Machine-learning estimates, not calculations

P4/mmm MnPd (101)/I-42d CaGeN2 (001) by ML-estimated r2SCAN+rVV10 (remark: this method failed a lab check: work of separation) → work of separation W_sep 2.36 J/m^2